Neural-network predictions for known or invented materials (not simulated directly)

At the ML-r2SCAN+rVV10 level, the InGaAs2(100) [P-4m2] [zincblende (110)]/AlAs(110) [F-43m] interface (remark: this method failed a lab check) shows an interface separation energy of 1.69 J m⁻². According to an ML model of a dielectric-dependent hybrid with spin–orbit coupling, the LaLu0.5Al0.5O3/SrSnO3 interface on a (001) SrHf0.75Ti0.25O3 substrate (remark: this method failed a lab check) has a hole barrier from the first layer into the second layer of 0.92 eV. At the ML-r2SCAN with HSE06 band edges level, an YPb3/Si(111) stack, with interfacial Se (remark: this method failed a lab check) shows an electron injection barrier of 0.30 eV. According to ML-GGA-PBEsol, ScYGe4Te12 in Pnma, no. 62 has a shear elastic modulus of 14.2 GPa. According to ML-r²SCAN, Al4BaS7 in Pmn2_1, no. 31 has a static εr of 11.8. According to ML-r2SCAN+rVV10, glassy BBiTiAlOx (B:Bi:Ti:Al = 59:14:14:13) (remark: a learned potential made the glass) has a material density of 3.64 g cm⁻³. According to an ML model of a learned potential, glassy SiAlOx (Si:Al = 63:37) has a mass density ρm of 2.36 g cm⁻³. According to ML-r2SCAN+rVV10, the (213) surface of Sr4Bi2O in I4/mmm (from the bulk band edges) has an ionization energy of 2.81 eV.